Estimated by a model fitted to DFT

film of tetragonal Mo5Si3(110) on hexagonal NbSi2(10-10) | ML-estimated r2SCAN+rVV10 | interfacial work of separation 3.88 J m-2
film of hexagonal Zr(0001) on tetragonal V3B2(201) | ML-estimated r2SCAN+rVV10 | interfacial work of separation 4.39 J m-2
Fm-3m Fe3Al(110) on P63/mmc InGaO3(11-20) | ML-estimated r2SCAN+rVV10 (remark: this method failed a lab check: work of separation) | interfacial work of separation 2.38 J m-2
film of cubic ScAl3(100) on hexagonal MnAs(10-10) | ML-estimated r2SCAN+rVV10 | interfacial work of separation 1.75 J m-2
film of monoclinic Ta2Se3(10-1) on trigonal La2O2S(0001) | ML-estimated r2SCAN+rVV10 (remark: this method failed a lab check: work of separation) | interfacial work of separation 0.72 J m-2
film of PuBr3-type DyCl3(021) on cubic SrTe(100) | ML-estimated r2SCAN+rVV10 | interfacial work of separation 0.28 J m-2
P213 PdGa(100) on C2/m Nb2Se(001) | ML-estimated r2SCAN+rVV10 | interfacial work of separation 1.44 J m-2
film of cubic SrTiO3(100) on tetragonal BaZrN2(001) | ML-estimated r2SCAN+rVV10 | interfacial work of separation 1.4 J m-2
film of hexagonal MgTe(10-10) on tetragonal CaMoO4(112) | ML-estimated r2SCAN+rVV10 | interfacial work of separation 0.84 J m-2
film of WC-type MoP(0001) on L12 NbIr3(111) | ML-estimated r2SCAN+rVV10 | interfacial work of separation 5.5 J m-2
film of rock-salt TbAs(100) on fcc Au(111) | ML-estimated r2SCAN+rVV10 | interfacial work of separation 1.56 J m-2
film of tetragonal W2B(101) on δ-ZnCl2(010) | ML-estimated r2SCAN+rVV10 (remark: this method failed a lab check: work of separation) | interfacial work of separation 1.59 J m-2